* C2H9AgN2O2 (space group P21/c), (11-1) surface: ML-RPBE adsorption energy of H by RPBE 0.8 eV
* Cd2SSe (space group I-42d), (102) surface: ML-RPBE adsorption energy of O by RPBE 2.3 eV